SiN₄H₈F₄ (space group P1)
functional: ML-r2SCAN
formation energy from the elements: -1.23 eV/atom